# Output of a DFT surrogate for materials that may not exist

When the cubic SiC2N4(110)/cubic strontium selenide (100) interface is calculated with ML-r²SCAN+rVV10, the shortest distance across is 2.33 Å.

When the tetragonal niobium tetratelluride (100)/orthorhombic perovskite sodium magnesium fluoride (001) interface is calculated with ML-r²SCAN+rVV10, the shortest distance across is 3.10 Å.

When Fm-3m LiI(110) on P63mc AlN(11-20) is calculated with ML-r²SCAN+rVV10, the shortest distance across is 1.96 Å.

When P4/mbm KAlF4(001) on Pm-3m TiIr3(100) is calculated with ML-r²SCAN+rVV10, the shortest distance across is 3.20 Å.